Machine-learning estimates for materials that may not exist (not first-principles results)

junction between InAs and AlGaSb (37.5% Al) on GaSb(110) / ML-HSE06+SOC (remark: this method failed a lab check) / electron barrier from the first layer into the second 1.27 eV
silicon barium calcium oxide glass (Ba/(Si+Ba+Ca) = 0.31, Ca/(Si+Ba+Ca) = 0.19) / ML-r2SCAN+rVV10 (remark: a learned potential made the glass) / Young's modulus 58 GPa
Hg0.375Zn0.5Cd0.125Te/Hg0.25Cd0.75Te on CdTe(001) / ML-HSE06+SOC (remark: this method failed a lab check) / hole barrier from the first layer into the second 0.14 eV
Ge–Se–S glass (5 at.% Ge, 36 at.% Se and 59 at.% S) / ML-r2SCAN (remark: a learned potential made the glass) / static dielectric constant 5.72
Sc<sub>3</sub>Bi on top of amorphous Al<sub>2</sub>O<sub>3</sub>, with 4.5 O/nm² at the interface / ML-r2SCAN (remark: a learned potential made the glass) / unrelaxed work of separation 2.97 J/m²
tetragonal Ag1 B1 O8 S2 (P4/ncc), (101) face, from the bulk band edges / ML-HSE06 / ionization energy 8.71 eV
triclinic Ag5 Al1 Au10 Sr6 (P1), (211) face / ML-r2SCAN / adsorption energy of COOH by r2SCAN -1.65 eV
amorphous Ga45B32Sn23 oxide / ML-r2SCAN+rVV10 (remark: a learned potential made the glass) / Young's modulus 100 GPa
tetragonal Al2 As9 Ga5 (P4/mmm) / ML-r2SCAN / energy of formation -0.24 eV/atom
film of cubic Laves phase YNi<sub>2</sub>(111) on orthorhombic InGaN<sub>2</sub>(110) [wurtzite (10-10)], lattice match 4 / ML-r2SCAN+rVV10 with HSE06 band edges (remark: this method failed a lab check) / electron barrier -0.14 eV
rhombohedral O12 Pt1 Sr6 (R-3) / ML-r2SCAN (remark: without LO-TO splitting) / top optical phonon 690 cm-1
triclinic F4 I8 Ru3 W3 (P-1) / ML-HSE06 / predicted band gap 1.58 eV
tetragonal Ca1 Co4 Ga2 Ge2 La1 (I-4m2) / ML-r2SCAN / plasma frequency 2.41 eV
Sc4Se3SCl4 (P21/m) / ML-r2SCAN+rVV10 / shear modulus 16.5 GPa
Mg28Zn4Po8Te3Se21 (R3m) / ML-r2SCAN / mean linear thermal expansion at 300 K 6.8 ppm/K
tetragonal GeO<sub>2</sub>(100)/monoclinic TiO<sub>2</sub>(110) junction / ML-r2SCAN+rVV10 (remark: this method failed a lab check) / work of separation 0.93 J/m²
monoclinic La4 Mn3 O12 (C2/m) / ML-r2SCAN / predicted band gap 1.70 eV
tetragonal C4 O1 Zr8 (P-4m2), (112) face / ML-r2SCAN / work function 3.17 eV
cubic Al1 Hf1 Pd2 (Fm-3m), (110) face / ML-RPBE / adsorption energy of N by RPBE -1.65 eV
monoclinic Br1 Cl3 Pd1 Tl2 (Pc) / ML-r2SCAN+rVV10 / mean electron mass 1.16 m_e
junction between AlGaSb (18.75% Al) and AlGaP (93.75% Al) on ZnTe(110) / ML-HSE06+SOC (remark: this method failed a lab check) / hole barrier from the first layer into the second 1.08 eV
orthorhombic B3 La4 N8 Sc1 (Fdd2), (010) face / ML-r2SCAN / surface energy 1.28 J/m2
orthorhombic Ga7 La1 Ni1 (Cmcm), (061) face / ML-PBEsol / work function 4.14 eV
trigonal Ba3 O9 Sc2 U1 (P-3m1), (10-11) face / ML-r2SCAN / ionization energy 4.51 eV
chalcopyrite MgGeAs<sub>2</sub>(110)/hexagonal Hf<sub>5</sub>Si<sub>3</sub>(10-11) junction / ML-r2SCAN+rVV10 (remark: this method failed a lab check) / work of separation 2.51 J/m²
trigonal Al1 Mn8 Nb1 Ti2 (P3m1) / ML-r2SCAN / bulk modulus 86 GPa
tetragonal Au1 Ga3 O6 (P4/mbm), Mo on the Ga site / ML-HSE06 (remark: further charges may be stable) / transition level above valence band (0/-1) 2.92 eV
CdNi9O10 (P-1), (2-21) surface / ML-r2SCAN+U / ionization energy 4.91 eV
Sr7NiSnAu5 (F-43m), (110) surface / ML-r2SCAN / adsorption energy of CH3 by r2SCAN 0.32 eV
rhombohedral As3 Cs1 Hg1 In1 K1 (R3m) / ML-HSE06 / predicted band gap 0.60 eV
Tl2HfSi3O9 (P63/m) / ML-r2SCAN / electronic permittivity by r2SCAN 3.47
SiBCaON glass (29.6 at.% Si, 4.3 at.% B, 1.8 at.% Ca, 57.9 at.% O and 6.4 at.% N) / ML-r2SCAN (remark: a learned potential made the glass) / static dielectric constant 4.56